crystal, symmetry, system, method, remark, result
MgTaRhIr, F4̄3m, -, ML-r²SCAN, -, ΔEf -0.62 eV per atom
P-3m1 Cs2PtC2(10-10) on Pnma LaScO3(100), -, -, ML-r2SCAN+rVV10, this method failed a lab check, work of separation per unit area 0.32 J m⁻²
interface between Ta₅Si₃ and AlGaAs₂ (110), -, -, ML-r2SCAN with HSE06 band edges, this method failed a lab check, Ec − EF at the interface 0.78 eV
Ti₅Si₃ (pentatitanium trisilicide), Fmmm, "titanium vacancy migration, path: the easiest", ML-r2SCAN on a learned potential's paths, -, migration energy 1.26 eV
Sc2Si2O7, P4332, -, ML-GW (G0W0@HSE06), -, predicted E_gap 7.72 eV
LaPtNbO₆, P2₁/m, (001) face, ML-r²SCAN, -, ionization potential (IP) 5.65 eV
AmB2N3, Cmc21, at 300 K, ML-r²SCAN, -, κ_lat without phonon-isotope scattering 14.8 W m⁻¹ K⁻¹
TiSi₃, R3̄m, -, ML-r²SCAN, -, modulus of elasticity in shear 85 GPa